ML-HSE predicts that the (100) surface plane of orthorhombic Na₂VO₃ (#62) (from the bulk band edges) has a VBM depth below vacuum of 4.14 eV.

ML-r2SCAN+rVV10 predicts that R-3m Sb2Te3(0001) on I4/mmm OsAl2(001) (remark: this method failed a lab check) has a work of separation (WoS) of 1.20 J m⁻².

ML-r2SCAN+rVV10 gives triclinic C₁₈H₂₆N₆O₁₀ (#2) an effective hole mass of 9.8 m0.

ML-r²SCAN gives the (010) surface plane of monoclinic Ca₃TeO₆ (#14) a VBM depth below vacuum of 6.06 eV.

ML-r2SCAN+rVV10 gives monolayer PtTe2 on Hf(0001) an unrelaxed work of separation W_sep of 2.05 J m⁻².

ML-r²SCAN predicts that the (311) surface plane of cubic CuAu₅Se₈ (#216) has a γ_surf of 0.30 J m⁻².

ML-r²SCAN predicts that amorphous Si-La-Y-O-N (cation ratio Si:La:Y = 40:41:19, N/(N+O) = 0.36) (remark: a learned potential made the glass) has a predicted band gap E_g including band-tail states of 3.02 eV.

ML-r2SCAN+rVV10 predicts that monoclinic Mg₄V₆Zn₂O₂₁ (#15) has a shear modulus of elasticity of 47.1 GPa.

ML-r²SCAN predicts that tetragonal TaPt₅Al (#123) has a plasma energy ħω_p of 2.66 eV.

ML-r²SCAN gives a neutral Rh vacancy in Sc6FeRh5 (Immm) (Rh-rich) an E_form of 2.30 eV.

ML-r2SCAN+rVV10 gives the (11-20) surface plane of rhombohedral ordered GaTe₀.₅Se₀.₅ (#160) a γ_surf of 0.66 J m⁻².

ML-r2SCAN+rVV10 with HSE06 band edges predicts that monolayer antimonene on Sn(101) (remark: this method failed a lab check) has an E_c − E_F at the interface of 0.74 eV.

ML-HSE gives a N-on-Te substitution in orthorhombic Sc₂Te₃ (#70) (remark: further charges may be stable) an acceptor ionization energy (0/-) of 0.00 eV.

ML-r2SCAN+rVV10 predicts that the Y (10-10)/PtTe₂ monolayer contact has an unrelaxed work of separation W_sep of 2.87 J m⁻².

ML-r2SCAN+rVV10 gives the (113) surface plane of tetragonal Zn₂GeC₂ (#115) a vacuum work function of 4.60 eV.

ML-r²SCAN predicts that Nb4PdIr5 (C2/m) has an enthalpy of formation of -0.53 eV per atom.